ML estimates for real and hypothetical materials (not calculations).

[ML-r2SCAN] CZnSr (P63mc, #186): stiffness matrix element C13 = 23 GPa